Machine-learning estimates, not calculations

estimated r2SCAN+rVV10 run on P-3m1 SrMg2Sb2(0001) on Pnnm FeP2(001) finished: work per unit area to separate the interface into two free surfaces = 1.37 J/m2
estimated r2SCAN+rVV10 run on Os(0001)/quartz-structured SiO2(0001) interface (remark: this method failed a lab check: a work of adhesion's change between two substrates) finished: reversible work per unit area to separate the interface into two free surfaces = 0.39 J/m2
estimated r2SCAN+rVV10 run on I4/mmm Pt2Si(112) on Pnma SrSnO3(001) (remark: this method failed a lab check: work of separation) finished: work per unit area to separate the interface into two free surfaces = 1.81 J/m2
estimated r2SCAN+rVV10 run on hexagonal WSe2(0001)/hexagonal K3As(10-11) stack finished: work per unit area to separate the interface into two free surfaces = 0.4 J/m2
estimated r2SCAN+rVV10 run on cubic SrN2O6(100)/tetragonal SmSF(001) stack finished: work per unit area to separate the interface into two free surfaces = 0.34 J/m2
estimated r2SCAN+rVV10 run on tetragonal Cr5B3(101)/orthorhombic SrRuO3(010) stack finished: work per unit area to separate the interface into two free surfaces = 4.85 J/m2
estimated r2SCAN+rVV10 run on Pm-3m TiIr3(110) on R-3c Ni3C(10-14) finished: work per unit area to separate the interface into two free surfaces = 4.97 J/m2
estimated r2SCAN+rVV10 run on Pnma GeS(001) on P-31m PbSb2O6(10-12) finished: work per unit area to separate the interface into two free surfaces = 0.9 J/m2
estimated r2SCAN+rVV10 run on Zn(0001) on Li-ended LiAlO2(101) (γ-LiAlO2 structure) (remark: this method failed a lab check: a work of adhesion's change between two substrates) finished: reversible work per unit area to separate the interface into two free surfaces = 0.6 J/m2
estimated r2SCAN+rVV10 run on InSe(0001) [P-6m2]/anti-Ruddlesden–Popper Ca4Bi2O(001) stack finished: work per unit area to separate the interface into two free surfaces = 0.38 J/m2
estimated r2SCAN+rVV10 run on P-6m2 MoP(10-10) on Cmcm BaPd(111) finished: work per unit area to separate the interface into two free surfaces = 2.17 J/m2
estimated r2SCAN+rVV10 run on fcc Ag(110)/cubic GaN(110) stack (remark: this method failed a lab check: work of separation) finished: work per unit area to separate the interface into two free surfaces = 1.28 J/m2
estimated r2SCAN+rVV10 run on Fm-3m Ir(100) on P6/mmm YB2(10-11) finished: work per unit area to separate the interface into two free surfaces = 4.45 J/m2
estimated r2SCAN+rVV10 run on R-3m NaErS2(10-14) on R-3m La2GeI2(0001) finished: work per unit area to separate the interface into two free surfaces = 0.23 J/m2
estimated r2SCAN+rVV10 run on tetragonal Hf3Te2(001)/bcc Nb(100) stack finished: work per unit area to separate the interface into two free surfaces = 1.62 J/m2
estimated r2SCAN+rVV10 run on Pnma Ba3GeO(010) on I4/mmm Sr4As2O(001) finished: work per unit area to separate the interface into two free surfaces = 0.71 J/m2
estimated r2SCAN+rVV10 run on hexagonal Ti2GaC(0001)/orthorhombic RuB2(100) stack finished: work per unit area to separate the interface into two free surfaces = 4.86 J/m2
estimated r2SCAN+rVV10 run on cubic PbTe(110)/orthorhombic Ag2GeO3(011) stack finished: work per unit area to separate the interface into two free surfaces = 1.39 J/m2
estimated r2SCAN+rVV10 run on CsCl-type YbIn(110)/orthorhombic Au2O3(010) stack (remark: this method failed a lab check: work of separation) finished: work per unit area to separate the interface into two free surfaces = 4.46 J/m2
estimated r2SCAN+rVV10 run on Fm-3m CoSi2(110) on P6/mmm NdGa2(0001) finished: work per unit area to separate the interface into two free surfaces = 3.1 J/m2
estimated r2SCAN+rVV10 run on tetragonal Mo5Si3(110)/hexagonal TaSi2(0001) stack finished: work per unit area to separate the interface into two free surfaces = 4.37 J/m2
estimated r2SCAN+rVV10 run on rock-salt HoS(100)/rhombohedral NaErS2(10-14) stack (remark: this method failed a lab check: work of separation) finished: work per unit area to separate the interface into two free surfaces = 1.46 J/m2
estimated r2SCAN+rVV10 run on hexagonal Be(0001)/orthorhombic PdGe(011) stack finished: work per unit area to separate the interface into two free surfaces = 1.94 J/m2
estimated r2SCAN+rVV10 run on hexagonal MgB2(0001)/rhombohedral Al2O3(0001) stack (remark: this method failed a lab check: work of separation) finished: work per unit area to separate the interface into two free surfaces = 0.98 J/m2
estimated r2SCAN+rVV10 run on cubic ZrMo2(110)/cementite-type Cr3C(011) stack finished: work per unit area to separate the interface into two free surfaces = 6 J/m2
estimated r2SCAN+rVV10 run on P4/nmm HfSiS(001) on Fm-3m K2PdCl6(100) (remark: this method failed a lab check: work of separation) finished: work per unit area to separate the interface into two free surfaces = 0.22 J/m2
estimated r2SCAN+rVV10 run on P2/c GdTaO4(001) on R-3 ZnPtF6(01-12) finished: work per unit area to separate the interface into two free surfaces = 1.11 J/m2
estimated r2SCAN+rVV10 run on Na(110)/RhSi(110) interface (remark: this method has passed no lab check, and failed one on pairs that react) finished: reversible work per unit area to separate the interface into two free surfaces = 1.59 J/m2
estimated r2SCAN+rVV10 run on rhombohedral Al2O3(0001)/tetragonal BaSe3(100) stack finished: work per unit area to separate the interface into two free surfaces = 0.82 J/m2
estimated r2SCAN+rVV10 run on tetragonal WB(001)/rhombohedral NaInSe2(11-20) stack (remark: this method failed a lab check: work of separation) finished: work per unit area to separate the interface into two free surfaces = 1.3 J/m2
estimated r2SCAN+rVV10 run on cubic Nb3Ge(111)/wurtz-stannite Cu2ZnSiS4(010) stack (remark: this method failed a lab check: work of separation) finished: work per unit area to separate the interface into two free surfaces = 2.04 J/m2
estimated r2SCAN+rVV10 run on tetragonal PdHg(110)/cubic SrPd2(110) stack finished: work per unit area to separate the interface into two free surfaces = 2.17 J/m2